crystal; symmetry; functional; result
Mo₃HoC₇; Pnma; ML-r²SCAN; interband ε2 (1 eV) 16.5
TaZnGa; Amm2; ML-r²SCAN; magnetic moment 0.000 μB per atom
tetragonal ZnSnP₂(110)/cubic Mg₂Si(111) interface; -; ML-r2SCAN+rVV10 with HSE06 band edges; conduction offset (film less substrate) 0.68 eV
In₄Pd₃Sr₂; Fmmm; ML-r²SCAN; resistivity times mean free path 18.3 ×10⁻¹⁶ Ω m²
orthorhombic NbB(111) on top of orthorhombic Sb₂S₃(100); -; ML-r2SCAN+rVV10; interface dipole -0.59 eV
Fe₃Ti₇TaC₇; Cmmm; ML-r²SCAN; size of the spin polarisation at Fermi level 0.7 %
NiCaB₄; Pbam; ML-r²SCAN; mean interband ε2 from 800 to 2500 nm 20.6
C₈H₉CuF₈N₄Sb; P4/nmm; ML-r2SCAN+rVV10; hole mass (in the ab plane) 7.1 m_e